amorphous Nb69Al27Mg4 oxide by ML-r²SCAN with HSE06's shift (remark: a learned potential made the glass; this method failed a lab check) => predicted Tauc gap 4.28 eV
glassy Hf–Nb–Zr–Si–O (18.7 at.% Hf, 6.1 at.% Nb, 6.1 at.% Zr, 1.3 at.% Si and 67.7 at.% O) by ML-r²SCAN with HSE06's shift (remark: a learned potential made the glass; this method failed a lab check) => predicted Tauc gap 4.44 eV
glassy Si–W–O–N (32 at.% Si, 4.4 at.% W, 36.9 at.% O and 26.7 at.% N) by ML-r²SCAN with HSE06's shift (remark: a learned potential made the glass; this method failed a lab check) => predicted Tauc gap 3.82 eV
amorphous As49Ge19Se32 by ML-r²SCAN with HSE06's shift (remark: a learned potential made the glass; this method failed a lab check) => predicted Tauc gap 1.07 eV
glassy Si–B–La–O (22.7 at.% Si, 7.4 at.% B, 5.3 at.% La and 64.5 at.% O) by ML-r²SCAN with HSE06's shift (remark: a learned potential made the glass; this method failed a lab check) => predicted Tauc gap 6.65 eV
glassy Al–Zr–Ti–O (16.6 at.% Al, 14.8 at.% Zr, 4.7 at.% Ti and 63.9 at.% O) by ML-r²SCAN with HSE06's shift (remark: a learned potential made the glass; this method failed a lab check) => predicted Tauc gap 4.43 eV
amorphous Te73Ti20Ta7 oxide by ML-r²SCAN with HSE06's shift (remark: a learned potential made the glass; this method failed a lab check) => predicted Tauc gap 3.58 eV
glassy Sn–Ge–O (22.3 at.% Sn, 11 at.% Ge and 66.7 at.% O) by ML-r²SCAN with HSE06's shift (remark: a learned potential made the glass; this method failed a lab check) => predicted Tauc gap 2.54 eV
glassy Hf–Si–O–N (25.9 at.% Hf, 11.7 at.% Si, 36.8 at.% O and 25.6 at.% N) by ML-r²SCAN with HSE06's shift (remark: a learned potential made the glass; this method failed a lab check) => predicted Tauc gap 3.77 eV
amorphous Sc39Hf38Ge17Al6 oxide by ML-r²SCAN with HSE06's shift (remark: a learned potential made the glass; this method failed a lab check) => predicted Tauc gap 5.43 eV
glassy B–Al–Ta–O (31.3 at.% B, 3.9 at.% Al, 3.5 at.% Ta and 61.4 at.% O) by ML-r²SCAN with HSE06's shift (remark: a learned potential made the glass; this method failed a lab check) => predicted Tauc gap 5.70 eV
glassy GeSbSe (atomic ratio Ge:Sb:Se = 24:20:56) by ML-r²SCAN with HSE06's shift (remark: a learned potential made the glass; this method failed a lab check) => predicted Tauc gap 1.16 eV
glassy Al–Hf–O (32.6 at.% Al, 6.2 at.% Hf and 61.2 at.% O) by ML-r²SCAN with HSE06's shift (remark: a learned potential made the glass; this method failed a lab check) => predicted Tauc gap 5.95 eV
glassy Zn–In–Ga–O (26.2 at.% Zn, 14.5 at.% In, 4.5 at.% Ga and 54.8 at.% O) by ML-r²SCAN with HSE06's shift (remark: a learned potential made the glass; this method failed a lab check) => predicted Tauc gap 2.08 eV
glassy Si–Zr–Ti–Y–O (11.1 at.% Si, 8.3 at.% Zr, 7.9 at.% Ti, 7.3 at.% Y and 65.5 at.% O) by ML-r²SCAN with HSE06's shift (remark: a learned potential made the glass; this method failed a lab check) => predicted Tauc gap 4.54 eV
glassy Ti–Al–Si–O (16.3 at.% Ti, 12.4 at.% Al, 6.7 at.% Si and 64.6 at.% O) by ML-r²SCAN with HSE06's shift (remark: a learned potential made the glass; this method failed a lab check) => predicted Tauc gap 4.28 eV
amorphous In36Te64 by ML-r²SCAN with HSE06's shift (remark: a learned potential made the glass; this method failed a lab check) => predicted Tauc gap 0.90 eV
glassy Hf–Zr–Al–O–N (27 at.% Hf, 5.9 at.% Zr, 4.1 at.% Al, 45.4 at.% O and 17.7 at.% N) by ML-r²SCAN with HSE06's shift (remark: a learned potential made the glass; this method failed a lab check) => predicted Tauc gap 3.67 eV
amorphous H53Zr34P13 oxide by ML-r²SCAN with HSE06's shift (remark: a learned potential made the glass; this method failed a lab check) => predicted Tauc gap 5.41 eV
amorphous La73Ta27 oxide by ML-r²SCAN with HSE06's shift (remark: a learned potential made the glass; this method failed a lab check) => predicted Tauc gap 5.10 eV
glassy Si–Zr–O (19 at.% Si, 14.3 at.% Zr and 66.7 at.% O) by ML-r²SCAN with HSE06's shift (remark: a learned potential made the glass; this method failed a lab check) => predicted Tauc gap 5.68 eV
amorphous Sc35Ta23Ti22Zr20 oxide by ML-r²SCAN with HSE06's shift (remark: a learned potential made the glass; this method failed a lab check) => predicted Tauc gap 4.45 eV
amorphous Nb78Al12Si10 oxynitride with 50% N by ML-r²SCAN with HSE06's shift (remark: a learned potential made the glass; this method failed a lab check) => predicted Tauc gap 3.00 eV
glassy SbTeSe (atomic ratio Sb:Te:Se = 7:87:6) by ML-r²SCAN with HSE06's shift (remark: a learned potential made the glass; this method failed a lab check) => predicted Tauc gap 0.47 eV